Estimated by a model fitted to DFT

## α-quartz SiO2, Cr interstitial defect paired with C on the Si site
ML-predicted HSE06 results
binding energy Eb (C_Si^0 + Cr_i^0 -> (C_Si-Cr_i)^0, positive = bound): 1.5 eV

## wurtzite BeO (P63mc, No. 186), Ni interstitial defect paired with interstitial Be
ML-HSE06 results
binding energy Eb (Be_i^-2 + Ni_i^0 -> (Be_i-Ni_i)^-2, positive = bound): 1.86 eV

## α-Al2O3, interstitial O paired with a Fe interstitial defect
estimated HSE06 results
binding energy Eb (neutral defects, positive = bound): 2.51 eV

## m-HfO2, N interstitial defect paired with Sc on the Hf site
ML-HSE06 results
binding energy Eb (Fermi energy at the conduction band edge, positive = bound): -0.44 eV

## beta-Si3N4, C interstitial defect paired with C on the N site
ML-HSE06 results
binding energy Eb (C_N^+1 + C_i^+1 -> (C_N-C_i)^+2, positive = bound): 2.05 eV

## GaN, Ti on the Ga site paired with Na on the Ga site
ML-estimated HSE06 results
binding energy Eb (Na_Ga^0 + Ti_Ga^+1 -> (Na_Ga-Ti_Ga)^+1, positive = bound): 0.47 eV

## AlN, P on the Al site paired with Hf on the Al site
ML-HSE06 results
binding energy Eb (Hf_Al^0 + P_Al^-2 -> (Hf_Al-P_Al)^-2, positive = bound): 1.66 eV

## ZnO, Nb on the Zn site paired with Cu on the Zn site
surrogate HSE06 results
binding energy Eb (Cu_Zn^0 + Nb_Zn^+2 -> (Cu_Zn-Nb_Zn)^+2, positive = bound): 0.46 eV

## HfSiO4 (I41/amd), interstitial Cu next to interstitial H
ML-HSE06 results
binding energy Eb (Cu_i^+2 + H_i^+1 -> (Cu_i-H_i)^+3, positive = bound): -0.75 eV

## InGaZnO4 (P2/m, No. 10), Ti on the Ga site paired with Mg on the Ga site, ordered alloy
ML-predicted HSE06 results
binding energy Eb (Fermi energy at the conduction band edge, positive = bound): 0.5 eV

## 4H-SiC (P63mc), Be on Si's site next to Pd on Si's site
ML-predicted HSE06 results
binding energy Eb (Be_Si^-2 + Pd_Si^-1 -> (Be_Si-Pd_Si)^-3, positive = bound): -0.66 eV

## GaAs, W on the Ga site paired with Lu on the Ga site
surrogate HSE06 results
binding energy Eb (Lu_Ga^0 + W_Ga^+1 -> (Lu_Ga-W_Ga)^+1, positive = bound): 0.14 eV

## zinc-blende SiGe (F-43m), B on Ge's site next to P on Si's site, an ordered alloy
estimated HSE06 results
binding energy Eb (B_Ge^-1 + P_Si^+1 -> (B_Ge-P_Si)^0, positive = bound): 0.23 eV

## α-quartz GeO2 (P3121, No. 152), missing Ge atom paired with Ti on the Ge site
ML-HSE06 results
binding energy Eb (Ti_Ge^0 + v_Ge^-1 -> (Ti_Ge-v_Ge)^-1, positive = bound): 1.62 eV

## diamond (C), substitutional Y atom paired with a substitutional Ge atom
ML-predicted HSE06 results
binding energy Eb (Fermi energy at the conduction band edge, positive = bound): -1.63 eV

## zinc-blende InP (F-43m), Mo on In's site next to Ta on In's site
ML-HSE06 results
binding energy Eb (Fermi energy at the conduction band edge, positive = bound): 0.45 eV